A fitted model's guesses for known or invented materials (not first-principles results):

* MgFeAl5 [P4/mmm], (113) surface: ML-r2SCAN surface energy 1.2 J/m2
* orthorhombic Ba9HgO10 [Cmmm]: ML-r2SCAN predicted band gap 1.8 eV
* rhombohedral FeThN2 [R-3m]: ML-r2SCAN bulk modulus 166 GPa
* orthorhombic MgV2O6 [Pbcn], point defect Si(V): ML-r2SCAN with HSE06 band edges (remark: further charges may be stable) transition level above valence band (+1/0) 0.9 eV
* a-Te0.53Si0.24Sb0.23: ML-HSE06 (remark: a learned potential made the glass) predicted gap without tail states 1.5 eV
* LaRh2Al [Cmcm], (131) surface: ML-RPBE adsorption energy of C by RPBE 2.3 eV
* monoclinic Na2Pb3Se4 [C2/c]: ML-r2SCANh predicted band gap 1.8 eV
* AlAs1−xSbx (x = 0.1875)/Hg0.5Mg0.5S0.625Te0.375 interface (substrate: GaAs(001)): ML-HSE06 + SOC (remark: this method failed a lab check) hole barrier from the first layer into the second 0.2 eV
* rhombohedral MgZnNH [R-3m]: ML-rev-vdW-DF2 formation energy -0.4 eV/atom
* Sn0.6Nb0.4Se2.2 deposited on monolayer WS2: ML-r2SCAN with hybrid band edges (remark: a learned potential made the glass; this method failed a lab check) electron barrier 0.4 eV
* CuZn2GaTe4 [I-42m], Ta on Ga's site: an ML model of the study of a defect (r2SCAN, against HSE06's band edges) (remark: further charges may be stable) defect's formation energy in mid-gap, under the growth that favours it 1.8 eV
* B0.7Dy0.3O1.5 deposited on GaN: ML-r2SCAN with hybrid band edges (remark: a learned potential made the glass; this method failed a lab check; 4f levels left out) electron barrier 3.4 eV
* a-Al0.59Si0.15B0.15P0.11O1.69: ML-r2SCAN (remark: a learned potential made the glass) static dielectric constant 6.0
* rhombohedral Ti4ON3 [R-3m], (10-14) slab: ML-RPBE adsorption energy of O by RPBE -1.1 eV
* orthorhombic SrCaHgP2 [Cmc21], (100) slab, from the bulk band edges: ML-HSE06 ionization potential 3.9 eV
* ThCu3 [P63/mmc]: ML-r2SCAN bulk modulus 108 GPa
* a-Al0.34Si0.28Sr0.22La0.16O1.53: an ML model of a learned potential density 3.7 g/cm³
* hexagonal TbHg2In [P63/mmc]: ML-r2SCAN resistivity at 300 K 38 μΩ cm
* Nd3Cd4Si4 [Immm]: ML-r2SCAN formation energy -0.5 eV/atom
* monoclinic Y2SiO5(20-1) with an orthorhombic GdAlO3(001) overlayer: ML-r2SCAN+rVV10 (remark: this method failed a lab check) work of separation 1.9 J/m²
* Be(0001) on top of SnO2(110): ML-r2SCAN+rVV10 with HSE06 band edges electron barrier -0.4 eV
* trigonal La2O3(0001) with a tetragonal CuMnAs(001) overlayer: ML-r2SCAN+rVV10 (remark: this method failed a lab check) work of separation 1.3 J/m²
* monoclinic K6I3Br2Cl [C2/m]: ML-HSE06 predicted band gap 5.0 eV
* hexagonal Ca [P63/mmc], Cu as a dilute alloying solute: ML-r2SCAN heat of solution from its element 0.6 eV
* Zn6Cd18Hg4Pt3O34 [R3]: ML-r2SCAN mean lattice thermal conductivity with one isotope of each element at 300 K by the Boltzmann equation in r2SCAN 1.9 W/(m K)
* hexagonal Tb3CuSnS7 [P63], point defect Hf(Tb), Δμ at the growth limit of lowest defect ΔHf: ML-r2SCAN with HSE06 band edges (remark: further charges may be stable) formation energy with Fermi level in mid gap 1.0 eV
* largely disordered Zr3Zn on amorphous ZrO2: ML-r2SCAN (remark: a learned potential made the glass) unrelaxed work of separation 4.2 J/m²
* monoclinic Cs4AgSeCl9 [Cm]: ML-r2SCAN+rVV10 predicted band gap 1.7 eV
* K3V5Ag2S15 [C2/c]: ML-r2SCAN+rVV10 shear modulus 8 GPa
* orthorhombic Co2PdGe3 [P212121]: ML-r2SCAN formation energy -0.1 eV/atom
* trigonal Ga3Fe6Sn2P11 [P3m1]: ML-r2SCAN plasma frequency 1.9 eV
* tetragonal LaMn2Ca2 [I4/mmm], Ca–Mn antisite pair, charge: 0: ML-r2SCAN energy to exchange two nearby atoms 1.2 eV